Surrogate-model predictions

- Fm-3m Pd(110) on Immm LiC(101): estimated r2SCAN+rVV10 (remark: this method failed a lab check: work of separation) work of separation (WoS) 1.7 J m⁻²
- TiAl3(001)/CaZnF4(001) interface: estimated r2SCAN+rVV10 (remark: this method failed a lab check: work of separation) work of separation (WoS) 1.2 J m⁻²
- P6/mmm TaB2(0001) on I4/mmm Pr2O2Te(103): estimated r2SCAN+rVV10 (remark: this method failed a lab check: work of separation) work of separation (WoS) 1.8 J m⁻²
- NbP(101)/ZnF2(100) interface: estimated r2SCAN+rVV10 (remark: this method failed a lab check: work of separation) work of separation (WoS) 1.4 J m⁻²
- Hf3Si2(100)/Na2S(110) interface: estimated r2SCAN+rVV10 (remark: this method failed a lab check: work of separation) work of separation (WoS) 1.3 J m⁻²
- MgTe2(100)/SnTe(100) interface: estimated r2SCAN+rVV10 work of separation (WoS) 0.3 J m⁻²
- Mo2N(100)/Cu2HgSiSe4(010) interface: estimated r2SCAN+rVV10 (remark: this method failed a lab check: work of separation) work of separation (WoS) 1.5 J m⁻²
- Dy(10-10)/Al(110) interface: estimated r2SCAN+rVV10 work of separation (WoS) 2.5 J m⁻²
- Zr9S2(001)/NaBr(100) interface: estimated r2SCAN+rVV10 (remark: this method failed a lab check: work of separation) work of separation (WoS) 0.6 J m⁻²
- MgCu2(111)/TaS2(0001) interface: estimated r2SCAN+rVV10 work of separation (WoS) 1.9 J m⁻²
- R-3m LiPb(01-12) on P4/nmm BaHCl(001): estimated r2SCAN+rVV10 (remark: this method failed a lab check: work of separation) work of separation (WoS) 0.3 J m⁻²
- FePt(001)/SrPd2(110) interface: estimated r2SCAN+rVV10 work of separation (WoS) 3.2 J m⁻²